Estimates from a network trained on simulations

SnRaGe2Se2S2 (space group Pm, no. 6) by ML-DFT-r2SCAN (remark: without LO-TO splitting) → highest zone-center phonon frequency 329 cm⁻¹
ordered Mg0.75Hg0.25S (space group P-43m, no. 215), carbon interstitial, Δμ at the growth limit of lowest defect ΔHf by ML-r²SCAN+rVV10 with HSE06 band edges (remark: further charges may be stable) → formation energy with Fermi level in mid gap 4.9 eV